Task: estimate the ML-r2SCAN meta-GGA result for YRh3B2 in #191.
Answer: mean vibrational frequency 246 1/cm

Q: What does ML-r2SCAN meta-GGA give for Mg2Co3CrS8 in R-3m?
A: The mean vibrational frequency is 271 1/cm.

Q: What does ML-r2SCAN meta-GGA give for La4MgGaP4 in Pc?
A: The mean vibrational frequency is 169 1/cm.

Task: estimate the ML-r2SCAN meta-GGA result for AgNbSe3 in #63.
Answer: mean vibrational frequency 148 1/cm

Q: What does ML-r2SCAN meta-GGA give for Sm2Tc in #227?
A: The mean vibrational frequency is 94 1/cm.

Q: What does ML-r2SCAN+U give for La3WO6 in R-3?
A: The mean vibrational frequency is 273 1/cm.

Q: What does ML-r2SCAN meta-GGA give for HfZrTa4O14 in #12?
A: The mean vibrational frequency is 374 1/cm.

Q: What does ML-r2SCAN meta-GGA give for La2Cu2O5 in #46?
A: The mean vibrational frequency is 278 1/cm.

Task: estimate the ML-r2SCAN meta-GGA result for SrGd2Sc2O7 in #65.
Answer: mean vibrational frequency 306 1/cm

Q: What does ML-r2SCAN meta-GGA give for Sr3Ca3Ac10Sc6O30 in #164?
A: The mean vibrational frequency is 281 1/cm.

Task: estimate the ML-r2SCAN meta-GGA result for Ba2MoO3F4 in #9.
Answer: mean vibrational frequency 278 1/cm

Task: estimate the ML-r2SCAN+U result for CrWF7 in #2.
Answer: mean vibrational frequency 304 1/cm

Q: What does ML-r2SCAN meta-GGA give for LaPbAsO6 in #149?
A: The mean vibrational frequency is 351 1/cm.

Task: estimate the ML-r2SCAN+U result for SrCoO3 in #33.
Answer: mean vibrational frequency 354 1/cm

Q: What does ML-r2SCAN meta-GGA give for TcIn in #221?
A: The mean vibrational frequency is 142 1/cm.

Q: What does ML-r2SCAN+rVV10 give for Sr3GaTe10 in P-3m1?
A: The mean vibrational frequency is 92 1/cm.

Task: estimate the ML-r2SCAN meta-GGA result for Rb4P2S6 in P-31c.
Answer: mean vibrational frequency 202 1/cm

Task: estimate the ML-r2SCAN+U result for Cu8GeSi3O16 in C222.
Answer: mean vibrational frequency 411 1/cm

Q: What does ML-r2SCAN meta-GGA give for Sc7Ga6Mo21Pt8 in #123?
A: The mean vibrational frequency is 174 1/cm.

Q: What does ML-r2SCAN+rVV10 give for C6H16Br4Cu2N2 in #14?
A: The mean vibrational frequency is 1097 1/cm.

Task: estimate the ML-r2SCAN meta-GGA result for Ge3O3N2 in #63.
Answer: mean vibrational frequency 443 1/cm

Q: What does ML-r2SCAN meta-GGA give for Lu4FeCu10B10O32 in P2/m?
A: The mean vibrational frequency is 491 1/cm.

Q: What does ML-r2SCAN+U give for RbNiCl3 in Pm-3m?
A: The mean vibrational frequency is 144 1/cm.

Q: What does ML-r2SCAN meta-GGA give for Ac4CuAgAs2 in #12?
A: The mean vibrational frequency is 91 1/cm.

Task: estimate the ML-r2SCAN meta-GGA result for ScIr2Si2 in #139.
Answer: mean vibrational frequency 240 1/cm

Q: What does ML-r2SCAN+rVV10 give for Hg3PSe4I in #186?
A: The mean vibrational frequency is 128 1/cm.

Q: What does ML-r2SCAN meta-GGA give for SrPt2Si in #166?
A: The mean vibrational frequency is 151 1/cm.

Q: What does ML-r2SCAN meta-GGA give for fcc Cr?
A: The mean vibrational frequency is 240 1/cm.

Q: What does ML-r2SCAN meta-GGA give for Zr3Ta4 in #148?
A: The mean vibrational frequency is 126 1/cm.

Task: estimate the ML-r2SCAN meta-GGA result for Cu6TaNbTe8 in #216.
Answer: mean vibrational frequency 133 1/cm

Q: What does ML-r2SCAN+U give for BaNiAs2O7 in #2?
A: The mean vibrational frequency is 379 1/cm.

Task: estimate the ML-r2SCAN meta-GGA result for HfRhAu in #107.
Answer: mean vibrational frequency 117 1/cm